Estimates, from a fitted model

# ML-estimated formation enthalpy [eV/atom]; ML-estimated fusion temperature [kelvins]
BSCl, -0.72, 437
Ba5Sm8Fe4O21, -3.11, 2023
NaC8, 0.04, 1735
Hf5Si3, -0.85, 2824
Sm2Si2Se7, -1.30, 1301
BaMg1.9Si0.1, -0.14, 866
Co3Rh, -0.02, 1661
Ba2Nb2O7, -3.18, 1748